ML-r2SCAN gives Sr8NdSi2O14 (space group C2) a bulk over shear modulus of 2.07. ML-r2SCAN predicts that Y6VGe2S14 (space group P3) has a bulk over shear modulus of 2.03. ML-r2SCAN gives Fe2Zn4PdSi3 (space group P-4m2) a bulk over shear modulus of 2.25. ML-r2SCAN predicts that Ho2SiO4Se (space group Pbcm) has a bulk over shear modulus of 1.81. ML-r2SCAN predicts that Pt15GaB16 (space group Cm) has a bulk over shear modulus of 3.69. ML-r2SCAN gives MgIrAl (space group Pnma) a bulk over shear modulus of 3.00. ML-r²SCAN+rVV10 gives La6IrCo3S2 (space group R32) a bulk over shear modulus of 2.58. ML-r2SCAN predicts that CaGaCu (space group Cmcm) has a bulk over shear modulus of 1.73. ML-r2SCAN gives Ba2VO5 (space group Pnma) a bulk over shear modulus of 2.11. ML-r2SCAN gives MnPt2Sn4 (space group R-3m) a bulk over shear modulus of 2.66. ML-r²SCAN+rVV10 gives PtTeS (space group P21/m) a bulk over shear modulus of 1.57. ML-r2SCAN predicts that SrNbCo2Si4 (space group P4/nmm) has a bulk over shear modulus of 1.80. ML-r2SCAN predicts that Zr4SiB2S (space group P-6m2) has a bulk over shear modulus of 1.48. ML-r2SCAN gives Zn2RhSn4 (space group R-3m) a bulk over shear modulus of 2.64. ML-r2SCAN predicts that Sr3In2Ge (space group Cmcm) has a bulk over shear modulus of 1.49. ML-r²SCAN+U gives SrZnCoF6 (space group R-3) a bulk over shear modulus of 2.74.